## rock-salt HoN(100) with a rhombohedral LaAlO₃(112̄0) overlayer
ML-r2SCAN+rVV10 results
interface dipole potential: 0.33 eV

## Fm-3m Ag(100) on Ia-3 Sc2O3(110)
ML-r2SCAN+rVV10 results
interface dipole potential: 1.17 eV